Output of a DFT surrogate (not calculations):

[ML-HSE06 hybrid DFT] K4U3O10 [Cmmm], (111) surface, from the bulk band edges: valence band maximum below the vacuum level = 4.42 eV
[ML-HSE06 hybrid DFT] (20-1) MoCrO6 surface [P-1], from the bulk band edges: valence band maximum below the vacuum level = 9.41 eV
[ML-r2SCAN meta-GGA] (110) AgTeO5Ta surface [Pbcn], from the bulk band edges: valence band maximum below the vacuum level = 6.45 eV
[ML-HSE06 hybrid DFT] (100) AlNaGe2P4 surface [Pc], from the bulk band edges: valence band maximum below the vacuum level = 5.09 eV
[ML-r2SCAN meta-GGA] yttrium oxychloride (YOCl) [P4/nmm], (001) facet, from the bulk band edges: valence band maximum below the vacuum level = 7.84 eV
[ML-r2SCAN meta-GGA] SrLaH2Br3 [P21], (10-1) surface, from the bulk band edges: valence band maximum below the vacuum level = 6.53 eV
[ML-r2SCAN meta-GGA] (101) C4H5O4NS surface [Cc], from the bulk band edges: valence band maximum below the vacuum level = 6.96 eV
[ML-r²SCAN+rVV10] (110) Sc2TeSe2 surface [I4_1md], from the bulk band edges: valence band maximum below the vacuum level = 5.32 eV
[ML-HSE06 hybrid DFT] (010) YbCa2Cs2I8 surface [Cm], from the bulk band edges: valence band maximum below the vacuum level = 4.73 eV
[ML-r2SCAN meta-GGA] (100) Li7Ba7Br5O22 surface [Ima2], from the bulk band edges: valence band maximum below the vacuum level = 4.96 eV
[ML-r2SCAN meta-GGA] (11-1) ordered Cs0.5Li0.5F surface [C2/c], from the bulk band edges: valence band maximum below the vacuum level = 6.68 eV
[ML-HSE06 hybrid DFT] (20-1) In3Ca9P11 surface [C2/c], from the bulk band edges: valence band maximum below the vacuum level = 3.79 eV
[ML-HSE06 hybrid DFT] (110) In2Sr3P4 surface [Pnnm], from the bulk band edges: valence band maximum below the vacuum level = 3.69 eV
[ML-HSE06 hybrid DFT] (100) CoScO3 surface [P422], from the bulk band edges: valence band maximum below the vacuum level = 6.82 eV
[ML-r2SCAN meta-GGA] Mg2GeP4 [Pnma], (100) surface, from the bulk band edges: valence band maximum below the vacuum level = 5.11 eV
[ML-r²SCAN+rVV10] (010) CrBi2SbS6 surface [Pmn2_1], from the bulk band edges: valence band maximum below the vacuum level = 5.80 eV